# Machine-learning estimates for possibly hypothetical materials (not calculations)

[ML-r²SCAN+U] monoclinic Cu(HMoO₄)₂ [P2₁/c]: predicted VBM–CBM gap = 2.37 eV
[ML-r²SCAN with HSE06's shift] glassy 82.2In₂O₃-13.1SnO₂-4.7P₂O₅ (mol%) (remark: a learned potential made the glass; this method failed a lab check): predicted Tauc band gap = 2.15 eV
[ML-r2SCAN] Cr6NiIr5 [Pmmm]: intraband plasma frequency = 4.10 eV
[ML-r²SCAN+rVV10 with HSE06 band edges] Ni(001) on LaGaO3(010) (orthorhombic perovskite structure): Schottky barrier to the conduction band = 2.78 eV